Neural-network predictions for possibly hypothetical materials

When ZnW2O5 (space group Pbcn) is calculated with ML-HSE06, on the structure from r2SCAN+U, the optical dielectric constant is 6.62.